Estimated by a model fitted to DFT

| Formula | Method | Remark | Result |
|---|---|---|---|
| film of cubic LaH₂(110) on cubic Li₃NbO₄(110) | estimated r2SCAN+rVV10 | this method failed a lab check: work of separation | ideal work of separation (W_sep) 1.12 J m-2 |
| film of cubic CdSe(110) on orthorhombic BeAl₂O₄(010) | estimated r2SCAN+rVV10 | - | ideal work of separation (W_sep) 0.63 J m-2 |
| film of orthorhombic Sb₂Se₃(100) on cubic KZnF₃(100) | estimated r2SCAN+rVV10 | - | ideal work of separation (W_sep) 0.38 J m-2 |
| Cmcm BaPd(111) on P6/mmm HfB2(11-20) | estimated r2SCAN+rVV10 | - | ideal work of separation (W_sep) 2.41 J m-2 |
| film of hexagonal Mg(0001) on tetragonal Ta₂B(101) | estimated r2SCAN+rVV10 | - | ideal work of separation (W_sep) 2.49 J m-2 |
| film of tetragonal PdHg(101) on cubic Ti₃AlC(111) | estimated r2SCAN+rVV10 | - | ideal work of separation (W_sep) 3.19 J m-2 |
| film of cubic LaSn₃(100) on hexagonal Ti₂GaN(0001) | estimated r2SCAN+rVV10 | - | ideal work of separation (W_sep) 3.43 J m-2 |
| Fm-3m Pb(111) on Fddd Ag2SeO4(001) | estimated r2SCAN+rVV10 | this method failed a lab check: work of separation | ideal work of separation (W_sep) 0.82 J m-2 |
| film of trigonal ZrS₂(0001) on cubic Si(100) | estimated r2SCAN+rVV10 | - | ideal work of separation (W_sep) 0.84 J m-2 |
| LaPO₄(001)/Cu(001) interface | estimated r2SCAN+rVV10 | this method failed a lab check: a work of adhesion's change between two substrates | separation work 0.79 J m-2 |
| film of cubic YB₁₂(110) on cubic PtIn₂(110) | estimated r2SCAN+rVV10 | - | ideal work of separation (W_sep) 2.26 J m-2 |
| film of orthorhombic BeSiN₂(010) on cubic GaN(110) | estimated r2SCAN+rVV10 | - | ideal work of separation (W_sep) 2.02 J m-2 |
| V(110) on VC(110) (rock salt structure) | estimated r2SCAN+rVV10 | this method has passed no lab check, and failed one on pairs that react | separation work 6.19 J m-2 |
| IrO₂(101)/Pb(001) interface | estimated r2SCAN+rVV10 | this method has passed no lab check, and failed one on pairs that react | separation work 1.74 J m-2 |
| Pm-3m TaIr3(100) on Cmce KO(110) | estimated r2SCAN+rVV10 | this method failed a lab check: work of separation | ideal work of separation (W_sep) 1.42 J m-2 |
| film of orthorhombic ScSi(111) on tetragonal ZrSiO₄(110) | estimated r2SCAN+rVV10 | this method failed a lab check: work of separation | ideal work of separation (W_sep) 1.1 J m-2 |
| P63mc ZnO(11-20) on I4/mmm Cs2HgO2(110) | estimated r2SCAN+rVV10 | - | ideal work of separation (W_sep) 0.7 J m-2 |
| Fm-3m NdTe(100) on R-3m Sb2Te3(0001) | estimated r2SCAN+rVV10 | this method failed a lab check: work of separation | ideal work of separation (W_sep) 0.6 J m-2 |
| P63/mmc Ru(0001) on R3m GeTe(11-20) | estimated r2SCAN+rVV10 | this method failed a lab check: work of separation | ideal work of separation (W_sep) 2.66 J m-2 |
| film of orthorhombic BaTiO₃(010) on cubic KMgF₃(100) | estimated r2SCAN+rVV10 | - | ideal work of separation (W_sep) 0.87 J m-2 |
| P4/mmm MnPt(110) on Pm-3m Sc3InN(100) | estimated r2SCAN+rVV10 | - | ideal work of separation (W_sep) 3 J m-2 |
| Pm-3m ScPt(110) on F-43m ScAuSn(110) | estimated r2SCAN+rVV10 | this method failed a lab check: work of separation | ideal work of separation (W_sep) 2.65 J m-2 |
| film of cubic Co₂MnSi(110) on cubic HfC(100) | estimated r2SCAN+rVV10 | - | ideal work of separation (W_sep) 2.53 J m-2 |
| P63/mmc Pt2B(0001) on Imma BaPbO3(110) | estimated r2SCAN+rVV10 | this method failed a lab check: work of separation | ideal work of separation (W_sep) 1.85 J m-2 |